| crystal | symmetry | system | method | remark | result |
|---|---|---|---|---|---|
| CdSiAs2 (cadmium silicon arsenide) | I-42d | point defect V_Cd, in the growth that favours it most | ML-r2SCAN with HSE06 band edges | further charges may be stable | formation energy with Fermi level in mid gap 1.00 eV |
| Zn0.3125Cd0.6875S/GaAs0.1875Sb0.8125 on InP(001) | - | - | ML-HSE06 with spin–orbit coupling | this method failed a lab check | electron barrier from the first layer into the second 0.46 eV |
| interface between a-Ti0.8Y0.2O1.38N0.35 and GaN | - | - | ML-r2SCAN with hybrid band edges | a learned potential made the glass; this method failed a lab check | electron barrier 0.36 eV |
| IrGe(001) [Pnma] covered by Ru(0001) [P6_3/mmc], coincidence cell 4 | - | - | ML-r2SCAN+rVV10 | this method failed a lab check | work of separation 3.67 J/m² |
| crystalline PbTi on top of a-ZrO2 | - | - | ML-r²SCAN | a learned potential made the glass; this method failed a lab check | effective work function 3.76 eV |
| Ta (tantalum metal) | Fm-3m | dilute limit of La doping | ML-r²SCAN | - | heat of solution from its element 3.00 eV |
| CuFeNi6 | P-6m2 | - | ML-r²SCAN | - | plasma frequency 5.80 eV |
| BiIO5 | Cc | - | ML-HSE06 | - | static dielectric constant 21.3 |
| glassy nickel-hydrogen (52 at.% Ni and 48 at.% H, 2.652 g/cm3) | - | - | ML-r2SCAN+rVV10 | a learned potential made the glass | Young's modulus 226 GPa |
| MgAl2O4(110) [Fd-3m] covered by Rh2P(110) [Fm-3m] | - | - | ML-r2SCAN+rVV10 | this method failed a lab check | work of separation 1.24 J/m² |
| Zn | P63/mmc | dilute La solute | ML-r²SCAN | - | heat of solution from its element 0.17 eV |
| NdTe(100) [Fm-3m] covered by LiF(100) [Fm-3m] | - | - | ML-r2SCAN+rVV10 | this method failed a lab check | work of separation 0.32 J/m² |